Ba₂Ag₂NiO₂Se₂ in I4/mmm, Ag hopping between interstitial positions, ion charge: 1, path: the easiest
functional: ML-r2SCAN on a learned potential's paths
diffusion energy barrier: 0.01 eV

BaV2O6 in C2/m, Ba migration by the vacancy mechanism, charge: 2, path: the easiest
functional: ML-r2SCAN on a learned potential's paths
diffusion energy barrier: 1.33 eV

CaAlTaO5 in P21/c, Ca migration by the vacancy mechanism, charge: 1, path: the easiest
functional: ML-HSE06 on a learned potential's paths
diffusion energy barrier: 2.46 eV

Ni₆CuGa in P4/mmm, Cu hopping between interstitial positions, path: the easiest
functional: ML-r2SCAN on a learned potential's paths
diffusion energy barrier: 0.33 eV

Rb₂UO₄ in I4/mmm, O vacancy (V_{O}) diffusion, ion charge: -2, path: the easiest
functional: ML-HSE06 on a learned potential's paths
diffusion energy barrier: 0.63 eV

BaHfSi₃O₉ in P6̄c2, Ba vacancy (V_{Ba}) diffusion, ion charge: 2, path: the easiest
functional: ML-HSE06 on a learned potential's paths
diffusion energy barrier: 1.61 eV

Hf₆B₈CN in I4̄m2, B vacancy (V_{B}) diffusion, path: the easiest
functional: ML-r2SCAN on a learned potential's paths
diffusion energy barrier: 2.44 eV

NaYbMo2O8 in I-4, Na migration by the vacancy mechanism, charge: 3, path: the easiest
functional: ML-r2SCAN on a learned potential's paths
diffusion energy barrier: 1.42 eV

C₃H₉N₃O₃ in P1̄, C hopping between interstitial positions, ion charge: 1, path: the easiest
functional: ML-r2SCAN+rVV10 on a learned potential's paths
diffusion energy barrier: 0.56 eV

NaSrAuSe2 in P2/c, Na migration by the vacancy mechanism, charge: 1, path: the easiest
functional: ML-r2SCAN+rVV10 on a learned potential's paths
diffusion energy barrier: 0.60 eV

ZnF2 in I41/amd, Zn migration by the interstitial mechanism, charge: 2, path: the easiest
functional: ML-HSE06 on a learned potential's paths
diffusion energy barrier: 0.42 eV

Sr₂Y₂O₇ in Imma, Sr hopping between interstitial positions, ion charge: 2, path: the easiest
functional: ML-HSE06 on a learned potential's paths
diffusion energy barrier: 0.71 eV

ReB₂ in R3̄m, B vacancy (V_{B}) diffusion, path: the easiest
functional: ML-r2SCAN on a learned potential's paths
diffusion energy barrier: 1.48 eV

La₄PTe₃ in I4/mmm, P vacancy (V_{P}) diffusion, path: the easiest
functional: ML-r2SCAN+rVV10 on a learned potential's paths
diffusion energy barrier: 2.28 eV

Fe₁₃Si₃ in Pm3̄m, Fe vacancy (V_{Fe}) diffusion, path: the easiest
functional: ML-r2SCAN on a learned potential's paths
diffusion energy barrier: 0.53 eV

La₅AgGa₂ in I4/mcm, La vacancy (V_{La}) diffusion, path: the easiest
functional: ML-r2SCAN on a learned potential's paths
diffusion energy barrier: 0.44 eV